Surrogate-model predictions

* PdTe (10-10) [P63/mmc]/PdSi (101) [Pnma] interface: estimated r²SCAN+rVV10 work of separation 1.2 J/m²
* P21/c Pd7Se2(001) on P63/mcm Zr5Si3(10-10): estimated r²SCAN+rVV10 work of separation 4 J/m²
* Pt2Ge (10-11) [P-62m]/LuPd (110) [Pm-3m] interface: estimated r²SCAN+rVV10 work of separation 3.4 J/m²
* R-3m NaScO2(0001) on Cmme Pb2OClF(001): estimated r²SCAN+rVV10 work of separation 0.5 J/m²
* Pm-3m CuAu3(110) on R3c BiFeO3(11-20): estimated r²SCAN+rVV10 (remark: this method failed a lab check: work of separation) work of separation 1.5 J/m²
* Cmcm NaAlF4(010) on I-42d CaGeN2(110): estimated r²SCAN+rVV10 work of separation 0.7 J/m²
* Pd2B (110) [Pnnm]/TlI (001) [Cmcm] interface: estimated r²SCAN+rVV10 (remark: this method failed a lab check: work of separation) work of separation 1 J/m²
* Nd (0001) [P63/mmc]/TaAs (101) [I41md] interface: estimated r²SCAN+rVV10 work of separation 3.2 J/m²
* MoC (10-10) [P-6m2]/ScNiSb (110) [F-43m] interface: estimated r²SCAN+rVV10 (remark: this method failed a lab check: work of separation) work of separation 3.1 J/m²
* I4/mmm NbGa3(101) on Cmcm ZrSi2(001): estimated r²SCAN+rVV10 work of separation 2.9 J/m²
* Zr3O (10-11) [R-3c]/BiOCl (001) [P4/nmm] interface: estimated r²SCAN+rVV10 (remark: this method failed a lab check: work of separation) work of separation 1 J/m²
* P63/mmc Ti3AlC2(0001) on R-3m Bi(01-15): estimated r²SCAN+rVV10 work of separation 2.3 J/m²